Rough figures, taken from calculations and perturbed at random

Formula; Case; Method; Remark; Binding energy (positive if they attract) (Sr_Hf(0) + H_i(+1) → Sr_Hf–H_i(+1)) [eV]
m-HfO2; Sr_Hf substitution next to a H_i interstitial; approximate HSE06; "the host may rearrange around Sr_Hf–H_i(+1); the host may rearrange around Sr_Hf(0)"; 0.22